Predictions of a model fitted to DFT (not calculations)

1. Ge(111)–YPd3 interface: ML-r2SCAN with HSE06 band edges (remark: this method failed a lab check) electron injection barrier 0.6 eV
2. Bi8CoV7O32 (space group P1): ML-HSE06 estimated electronic band gap 1.8 eV
3. Pd5Au7 (space group Imm2): ML-r2SCAN ωp 5.6 eV
4. AgNiIn2S4 (space group Cm): ML-r2SCAN estimated electronic band gap 0.1 eV
5. amorphous La51Ti32Nb17 oxide: ML-r2SCAN+rVV10 (remark: a learned potential made the glass) ρ 5.4 g/cm3
6. (Ce,Ca)Ox-inserted amorphous SiO2/HfO2 (inserted cations: 75% Ce, 25% Ca): ML-r2SCAN (remark: a learned potential made the glass; this method failed a lab check; the HfO2 is largely crystalline) ΔVT -0.55 V
7. Si3N4(110) surface (space group Fd-3m): ML-r2SCAN surface energy 3.0 J/m^2
8. AlGeVO6 (space group Cm): ML-r2SCAN E_f -2.5 eV/atom